cubic AuGeMo6 [Pm-3]
functional: ML-r2SCAN
elastic stiffness C11: 466 GPa